Compound & Symmetry & System & Functional & Remark & Result \\
\hline
K2HAsO4·2H2O & P21/c, monoclinic & - & ML-r2SCAN & without LO-TO splitting & highest-frequency Γ mode without LO–TO splitting 3490 cm^-1 \\
Ga0.75Al0.25As/Ga0.9375In0.0625As interface, (110) orientation, at the in-plane lattice constant of Al0.25Ga0.75Sb & - & - & ML-HSE06 + spin-orbit coupling & this method failed a lab check & Ev(Al0.25Ga0.75As) - Ev(In0.0625Ga0.9375As) -0.11 eV \\
Sc3Ni2Ir & P-3m1, trigonal & - & ML-r2SCAN & - & unscreened plasma frequency 4.81 eV \\
K2Be3Te4 & Ibam, orthorhombic & (001) face & ML-r2SCAN+rVV10 & - & ionisation energy 2.61 eV \\